Machine-learning estimates, not calculations

Calculations on tetragonal Cu2ZnSiTe4(001)/tetragonal FeGa3(001) with ML-predicted r2SCAN+rVV10 yield a work of separation per unit area of 1.4 J m-2.